{"formula": "hexagonal Co5Sn3P", "sg": "P63/mcm, #193", "xc": "ML-r2SCAN meta-GGA", "formation energy per atom [eV per atom]": 0.0}
{"formula": "TmInO3", "sg": "P63cm", "xc": "ML-HSE06 hybrid DFT", "remark": "4f levels left out", "predicted energy band gap [eV]": 3.5}
{"formula": "orthorhombic Ca2Ag8P", "sg": "Amm2, #38", "xc": "ML-r2SCAN meta-GGA", "formation energy per atom [eV per atom]": -0.2}
{"formula": "a-FeTiCrB (atomic ratio Fe:Ti:Cr:B = 50:7:6:37)", "xc": "ML-r2SCAN meta-GGA", "remark": "a learned potential made the glass; the modulus is about 15% above a fully relaxed glass's", "modulus of elasticity [GPa]": 213}
{"formula": "monoclinic RbGa3Cl8", "sg": "C2/m, #12", "xc": "ML-r²SCAN+rVV10", "conduction-band effective mass [m0]": 1.7}
{"formula": "MgIn5Sn4", "sg": "P4/mmm", "xc": "ML-r2SCAN meta-GGA", "formation energy per atom [eV per atom]": 0.1}
{"formula": "AlGaAs (Al content 93.75%)/InAsP (P content 75%) heterostructure, pseudomorphic on GaAs(110)", "xc": "ML-HSE06+SOC", "remark": "this method failed a lab check", "conduction band offset of the second layer with respect to the first layer [eV]": -0.4}
{"formula": "ML SnS2 in contact with RuAl(110)", "xc": "ML-r²SCAN+rVV10 with HSE06 band edges", "remark": "this method failed a lab check", "electron injection barrier [eV]": 0.8}
{"formula": "tetragonal TiSb2(112) on monoclinic SrBiO3(010)", "xc": "ML-r²SCAN+rVV10", "remark": "this method failed a lab check", "work per unit area to separate the interface into two free surfaces [J m⁻²]": 2.4}
{"formula": "hexagonal Ho5Ir3(0001) surface", "sg": "P63/mcm, #193", "xc": "ML-r²SCAN+rVV10", "vacuum work function [eV]": 2.9}
{"formula": "triclinic NaLi2CuSnSe4", "sg": "P-1, #2", "xc": "ML-r²SCAN+rVV10", "formation energy per atom [eV per atom]": -0.9}
{"formula": "amorphous S64Mg22Sc14 oxide", "xc": "an ML model of a learned potential", "density [g/cm^3]": 2.9}